Learned estimates of DFT results (not simulated directly)

Task: estimate the ML-DFT (r2SCAN) result for orthorhombic ordered La3Al1.5In1.5Si2Ir (Cmcm).
Answer: smallest principal plasma frequency 1.4 eV

Task: estimate the ML-DFT (r2SCAN) result for O2TaB2 (P4/mbm).
Answer: smallest principal plasma frequency 1.8 eV

Q: What does ML-DFT (r2SCAN) give for Lu3Pd2In (P4/mmm)?
A: The smallest principal plasma frequency is 4.6 eV.

Q: What does ML-DFT (r2SCAN) give for hexagonal BaNi9Sb5 (P63/mmc)?
A: The smallest principal plasma frequency is 1.8 eV.

Q: What does ML-DFT (r2SCAN) give for orthorhombic Al15Nb8Ru7 (Imm2)?
A: The smallest principal plasma frequency is 1.6 eV.

Task: estimate the ML-DFT (r2SCAN) result for tetragonal AuRu2Ta (P4/mmm).
Answer: smallest principal plasma frequency 4.5 eV

Task: estimate the ML-DFT (r2SCAN) result for La4Pd3Ga (P4/mmm).
Answer: smallest principal plasma frequency 3.4 eV

Q: What does ML-DFT (r2SCAN) give for orthorhombic HgNi2Te4 (Imma)?
A: The smallest principal plasma frequency is 2.8 eV.

Q: What does ML-r2SCAN+rVV10 give for rhombohedral Ag3Bi3Se8 (R-3m)?
A: The smallest principal plasma frequency is 1.8 eV.

Task: estimate the ML-DFT (r2SCAN) result for tetragonal AgPt9Sc2 (P4/mmm).
Answer: smallest principal plasma frequency 3.8 eV

Q: What does ML-DFT (r2SCAN) give for CdRh2Bi4 (P1)?
A: The smallest principal plasma frequency is 1.9 eV.

Q: What does ML-DFT (r2SCAN) give for tetragonal AuCu9Pt2 (I4122)?
A: The smallest principal plasma frequency is 5.6 eV.

Task: estimate the ML-DFT (r2SCAN) result for monoclinic AsS3Se6Y8Zr9 (P2/m).
Answer: smallest principal plasma frequency 1.6 eV

Q: What does ML-DFT (r2SCAN) give for tetragonal GeMg2Pt9 (P4/mmm)?
A: The smallest principal plasma frequency is 3.7 eV.

Task: estimate the ML-DFT (r2SCAN) result for monoclinic Ag5Ba14Mg6Zn5 (P2/m).
Answer: smallest principal plasma frequency 1.4 eV

Task: estimate the ML-DFT (r2SCAN) result for tetragonal Cu2F19In6Na (I-4m2).
Answer: smallest principal plasma frequency 1.1 eV

Task: estimate the ML-DFT (r2SCAN) result for orthorhombic IrMgRh2 (Cmmm).
Answer: smallest principal plasma frequency 6.2 eV

Q: What does ML-DFT (r2SCAN) give for Zr2TaC3 (Immm)?
A: The smallest principal plasma frequency is 5.4 eV.

Q: What does ML-DFT (r2SCAN) give for CaMg6Ag6 (Immm)?
A: The smallest principal plasma frequency is 5.4 eV.

Q: What does ML-DFT (r2SCAN) give for hexagonal Ag5P8S15 (P-6m2)?
A: The smallest principal plasma frequency is 0.3 eV.

Q: What does ML-DFT (r2SCAN) give for rhombohedral Be2Fe3Ga (R-3m)?
A: The smallest principal plasma frequency is 4.1 eV.

Task: estimate the ML-DFT (r2SCAN) result for La2RhPtCu4 (Amm2).
Answer: smallest principal plasma frequency 2.7 eV

Task: estimate the ML-DFT (r2SCAN) result for YZn5 (P6/mmm).
Answer: smallest principal plasma frequency 4.9 eV

Task: estimate the ML-DFT (r2SCAN) result for tetragonal Al2BIr2 (I4/mmm).
Answer: smallest principal plasma frequency 3.6 eV

Task: estimate the ML-DFT (r2SCAN) result for trigonal C2Pt3Sc (P-3m1).
Answer: smallest principal plasma frequency 3.3 eV

Q: What does ML-DFT (r2SCAN) give for hexagonal B2HfNRh2 (P63mc)?
A: The smallest principal plasma frequency is 3.9 eV.

Task: estimate the ML-DFT (r2SCAN) result for hexagonal CMo6Sn2 (P-62m).
Answer: smallest principal plasma frequency 3.1 eV

Task: estimate the ML-DFT (r2SCAN) result for tetragonal Ni2PbY2 (P4/mbm).
Answer: smallest principal plasma frequency 3.4 eV

Q: What does ML-DFT (r2SCAN) give for La6Os2Pt (Immm)?
A: The smallest principal plasma frequency is 1.8 eV.

Task: estimate the ML-DFT (r2SCAN) result for rhombohedral Cr3Fe2Ti (R-3m).
Answer: smallest principal plasma frequency 2.9 eV

Task: estimate the ML-DFT (r2SCAN) result for MgCoIn5 (P4/mmm).
Answer: smallest principal plasma frequency 4.5 eV

Task: estimate the ML-DFT (r2SCAN) result for Ba4Al12In4Si3Au (I4mm).
Answer: smallest principal plasma frequency 1.4 eV